Machine-learning estimates for materials that may not exist (not simulated directly).

SrRh2Mg2 (I4/mmm, tetragonal)
functional: ML-r²SCAN
remark: without LO-TO splitting
highest zone-center phonon: 280 cm⁻¹

Ag2BeF6 (P21/c)
functional: ML-r²SCAN
remark: without LO-TO splitting
highest zone-center phonon: 754 cm⁻¹

Tl2InBiS5 (P-1, triclinic)
functional: ML-r²SCAN
remark: without LO-TO splitting
highest zone-center phonon: 318 cm⁻¹

CuZn2TeO6 (P21/c, monoclinic)
functional: ML-r2SCANh
remark: without LO-TO splitting
highest zone-center phonon: 735 cm⁻¹

MgFeAs4O12 (C2/c, monoclinic)
functional: ML-r2SCAN+U
remark: without LO-TO splitting
highest zone-center phonon: 961 cm⁻¹

Sr2Ni2ClF7 (P21/m, monoclinic)
functional: ML-r2SCAN+U
remark: without LO-TO splitting
highest zone-center phonon: 517 cm⁻¹

Ba2VGe2O8 (P4mm)
functional: ML-r2SCAN+U
remark: without LO-TO splitting
highest zone-center phonon: 921 cm⁻¹

PdP (P63/mmc, hexagonal)
functional: ML-r²SCAN
remark: without LO-TO splitting
highest zone-center phonon: 357 cm⁻¹

Gd2GaRhO6 (P21/c, monoclinic)
functional: ML-HSE
remark: without LO-TO splitting
highest zone-center phonon: 665 cm⁻¹

CaGaAsF2 (P63mc)
functional: ML-r²SCAN
remark: without LO-TO splitting
highest zone-center phonon: 423 cm⁻¹

As3(PO4)2 (P21/c)
functional: ML-HSE
remark: without LO-TO splitting
highest zone-center phonon: 1219 cm⁻¹

HCl (C2/c, monoclinic)
functional: ML-r2SCAN+rVV10
remark: without LO-TO splitting
highest zone-center phonon: 2103 cm⁻¹